Formula & Space group & Case & Theory & Remark & Result \\
\hline
ZrZn$_2$ on a GaSb(110) substrate & - & - & ML-r2SCAN & - & interfacial energy per unit area (γ$_{int}$) 0.49 J/m² \\
As$_3$RuS$_9$(01$\bar{1}$) & P$\bar{1}$, #2 & from the bulk band edges & ML-r2SCAN & - & IP 5.60 eV \\
InAs(100) with a t-HfO$_2$(001) overlayer & - & - & ML-r²SCAN+rVV10 with HSE06 band edges & - & hole barrier from HfO$_2$ into InAs -4.30 eV \\
amorphous silicon magnesium scandium oxynitride (Mg/(Si+Mg+Sc) = 0.13, Sc/(Si+Mg+Sc) = 0.07, N/(N+O) = 0.37) & - & - & ML-r2SCAN & a learned potential made the glass & estimated band gap including tail states 3.18 eV \\
Na3Ho2BiS6 & R-3m & (0001) surface & an ML model of the study of adsorption in HSE06+D4 (starting from r²SCAN+rVV10's structures) & - & CO adsorption energy (HSE06+D4) -0.38 eV \\
phosphorene monolayer supported on Nb$_2$CS$_2$ & - & - & ML-r²SCAN+rVV10 with HSE06 band edges & this method failed a lab check & n-type SBH 1.31 eV \\
Sc$_2$Se$_3$(001) with a LaN(100) overlayer & - & - & ML-r²SCAN+rVV10 with HSE06 band edges & - & hole barrier from LaN into Sc$_2$Se$_3$ -0.03 eV \\
In$_3$NbS$_6$ & R$\bar{3}$m, #166 & neutral V$_{\mathrm{In}}$ center, in the indium-rich limit & ML-r²SCAN+rVV10 & - & defect formation enthalpy ΔH$_f$ 0.93 eV \\
LiYbSe2 & R-3m & - & ML-r²SCAN+rVV10 & - & bulk modulus 45.0 GPa \\
Sr0.5Pb0.5TiO3/K0.5Ag0.5Ta0.5Sb0.5O3 on SrTiO3(001) & - & - & an ML model of a dielectric-dependent hybrid+SOC & this method failed a lab check & electron barrier from Sr$_{0.5}$Pb$_{0.5}$TiO$_3$ into K$_{0.5}$Ag$_{0.5}$Ta$_{0.5}$Sb$_{0.5}$O$_3$ 1.00 eV \\
Ag$_2$H$_{18}$C$_{29}$N$_{12}$ & Pnma, #62 & - & ML-HSE06 & - & estimated band-gap energy 3.48 eV \\
C$_2$Ge$_5$N$_4$(13$\bar{3}$) & Cm, #8 & - & ML-r2SCAN & - & surface energy γ 1.79 J/m² \\
In$_6$NiRh$_2$ & P2$_1$/c, #14 & - & ML-r2SCAN & - & estimated band-gap energy 0.00 eV \\
GaRbTe$_2$ & C2/c, #15 & - & ML-r²SCAN+rVV10 & - & ΔE$_f$ -0.83 eV/atom \\
HfIr$_7$N$_{16}$ & P1, #1 & - & ML-PBEsol & - & electrical resistivity at 300 K 73 μΩ cm \\
gadolinium pyrogermanate & P4$_2$/mmc, #131 & neutral V$_{\mathrm{Gd}}$ center, in the gadolinium-rich limit & ML-r2SCAN & - & defect formation enthalpy ΔH$_f$ 14.75 eV \\
AsLiMo$_2$Se$_9$ & Pmmn, #59 & - & ML-r2SCAN & - & ΔE$_f$ -0.50 eV/atom \\
FeIrO$_6$RbTl & Pmmn, #59 & - & ML-HSE06 & - & estimated band-gap energy 1.09 eV \\
SrSn0.25Ti0.75O3/KNbO3 on SrSnO3(001) & - & - & an ML model of a dielectric-dependent hybrid+SOC & this method failed a lab check & hole barrier from SrSn$_{0.25}$Ti$_{0.75}$O$_3$ into KNbO$_3$ -0.11 eV \\
Ge$_3$MnO$_{13}$Sr$_3$Te(001) & I4/mmm, #139 & from the bulk band edges & ML-r²SCAN+U & - & IP 4.37 eV \\
junction between In$_{0.125}$Al$_{0.3125}$Ga$_{0.5625}$N and In$_{0.1875}$Al$_{0.375}$Ga$_{0.4375}$N, coherently strained to (0001)-oriented GaN & - & - & ML-HSE06+SOC & this method failed a lab check & hole barrier from In$_{0.125}$Al$_{0.3125}$Ga$_{0.5625}$N into In$_{0.1875}$Al$_{0.375}$Ga$_{0.4375}$N -0.02 eV \\
HfIr$_3$ on an AlGaN$_2$(10$\bar{1}$0) substrate & - & - & ML-r²SCAN with HSE06 band edges & this method failed a lab check & n-type SBH 2.04 eV \\
BiPS$_8$Si$_2$ & R3m, #160 & - & ML-r2SCAN & - & static dielectric constant κ 10.8 \\
AuGa$_3$Mn$_8$Ti$_4$ & P4/m, #83 & - & ML-r2SCAN & - & Drude plasma frequency 3.26 eV \\
FeLa$_2$O$_6$V & P$\bar{1}$, #2 & - & ML-r²SCAN+U & - & ΔE$_f$ -3.07 eV/atom \\
K$_{12}$OS$_5$ & P$\bar{6}$2m, #189 & - & ML-r²SCAN+rVV10 & - & electron effective mass m* 0.40 m_0 \\
Ag$_5$F$_{15}$IrNiTe & P$\bar{1}$, #2 & - & ML-HSE06 & - & estimated band-gap energy 0.80 eV \\
Ca$_3$PtSb$_2$Sn$_3$ & P$\bar{6}$2m, #189 & - & ML-r²SCAN+rVV10 & - & estimated band-gap energy 0.00 eV \\
O$_{32}$TcTi$_{14}$W & C2/c, #15 & - & ML-r2SCAN & - & electron effective mass m* 4.4 m_0 \\
LaPd$_3$Si$_2$ & C2/m, #12 & - & ML-r2SCAN & - & Drude plasma frequency 2.86 eV \\
Ni$_3$P(101) on top of AlP(110) & - & - & ML-r²SCAN+rVV10 with HSE06 band edges & this method failed a lab check & n-type SBH 0.84 eV \\
ScIr$_2$ on a 6H-SiC(0001) substrate & - & - & ML-r²SCAN with HSE06 band edges & this method failed a lab check & n-type SBH 1.15 eV \\